Machine-learning estimates, not calculations

Task: estimate the surrogate r²SCAN+rVV10 result for ZrO2 (100) [P4_2/nmc] with a Cu (110) [Fm-3m] overlayer (remark: this method failed a lab check: work of separation).
Answer: work of separation 1.85 J m-2

Q: What does surrogate r²SCAN+rVV10 give for CdSiAs2 (110) [I-42d] with a CuBr (110) [F-43m] overlayer?
A: The work of separation is 0.84 J m-2.

Task: estimate the surrogate r²SCAN+rVV10 result for Tl (0001) deposited on Ta2Si (101) (remark: this method has passed no lab check, and failed one on pairs that react).
Answer: work of separation 1.68 J m-2

Q: What does surrogate r²SCAN+rVV10 give for RbLaO2 (10-14) [R-3m] with a C (110) [Fd-3m] overlayer?
A: The work of separation is 1.02 J m-2.

Q: What does surrogate r²SCAN+rVV10 give for In2S3 (001) [I4_1/amd] with a GeS (001) [Pnma] overlayer?
A: The work of separation is 0.24 J m-2.

Task: estimate the surrogate r²SCAN+rVV10 result for P63/mmc PdTe(10-10) on P63/mmc Ti3Al(0001).
Answer: work of separation 2.63 J m-2

Task: estimate the surrogate r²SCAN+rVV10 result for SrHfO3 (101) [Pnma] with a PaIr3 (100) [Pm-3m] overlayer (remark: this method failed a lab check: work of separation).
Answer: work of separation 2.83 J m-2

Task: estimate the surrogate r²SCAN+rVV10 result for HfIr3 (111) [Pm-3m] with a TiAl (001) [P4/mmm] overlayer.
Answer: work of separation 5.59 J m-2

Task: estimate the surrogate r²SCAN+rVV10 result for LuVO4 (110) [I4_1/amd] with a WP2 (021) [Cmc2_1] overlayer (remark: this method failed a lab check: work of separation).
Answer: work of separation 0.51 J m-2

Task: estimate the surrogate r²SCAN+rVV10 result for Fm-3m SnF3(110) on I-42d CuInTe2(110).
Answer: work of separation 0.42 J m-2

Task: estimate the surrogate r²SCAN+rVV10 result for Sb (0001) deposited on RuSi (110) (remark: this method has passed no lab check, and failed one on pairs that react).
Answer: work of separation 1.12 J m-2

Q: What does surrogate r²SCAN+rVV10 give for ZrO2 (101) [P4_2/nmc] with a Cu2GeTe3 (101) [Imm2] overlayer (remark: this method failed a lab check: work of separation)?
A: The work of separation is 0.76 J m-2.